RaBe2P2 (space group I4/mmm) / ML-r2SCAN meta-GGA / electron mass (in the ab plane): 0.3 m_e
K2GeS6O21 (space group P-3) / ML-r2SCAN meta-GGA / electron mass (in the ab plane): 4 m_e
Cs3H2Br (space group P-3m1) / ML-r2SCAN+rVV10 / electron mass (in the ab plane): 0.6 m_e
La6Co3Ni5Ru3O26 (space group R-3) / ML-r2SCAN+U / electron mass (in the ab plane): 6 m_e
CoSc2GeO6 (space group R3) / ML-r2SCAN+U / electron mass (in the ab plane): 10 m_e
CoBaIO6 (space group P312, trigonal) / ML-r2SCAN meta-GGA / electron mass (in the ab plane): 2.3 m_e
VCrInBr6 (space group P312, trigonal) / ML-r2SCAN+U+rVV10 / electron mass (in the ab plane): 4 m_e
BaLa2CuO5 (space group I4/mcm) / ML-r2SCAN meta-GGA / electron mass (in the ab plane): 14 m_e